ML estimates for materials that may not exist

Ga(010) contact to ML α-In2Se3 (tetrahedral In down) by ML-r2SCAN+rVV10 -> rigid work of separation 0.47 J m-2